Ba2GaPN4 in Pmn21, at 300 K
functional: ML-DFT (r2SCAN)
cutoff frequency for 50% of the phonon heat transport: 52.2 1/cm

Al<sub>4</sub>N<sub>2</sub>O<sub>3</sub> in C2/m, absolute temperature 300 K
functional: ML-DFT (r2SCAN)
cutoff frequency for 50% of the phonon heat transport: 137 1/cm

CsScTiS<sub>4</sub> in Imma, absolute temperature 300 K
functional: ML-DFT (r2SCAN)
cutoff frequency for 50% of the phonon heat transport: 64.5 1/cm

La<sub>6</sub>H<sub>6</sub>S<sub>17</sub> in P312, absolute temperature 300 K
functional: ML-DFT (r2SCAN)
cutoff frequency for 50% of the phonon heat transport: 31.3 1/cm

AsF<sub>2</sub> in Immm, absolute temperature 300 K
functional: ML-r2SCAN+rVV10
cutoff frequency for 50% of the phonon heat transport: 55.1 1/cm

CdZn<sub>4</sub>O<sub>4</sub>S in Imm2, absolute temperature 300 K
functional: ML-DFT (r2SCAN)
cutoff frequency for 50% of the phonon heat transport: 56.9 1/cm

La<sub>4</sub>ThMn<sub>2</sub>Tl<sub>2</sub>Pb<sub>2</sub>Se<sub>13</sub> in R3, absolute temperature 300 K
functional: ML-r2SCAN+rVV10
cutoff frequency for 50% of the phonon heat transport: 23.0 1/cm

Ca2ZrSnO6 in P1, at 300 K
functional: ML-DFT (r2SCAN)
cutoff frequency for 50% of the phonon heat transport: 70.0 1/cm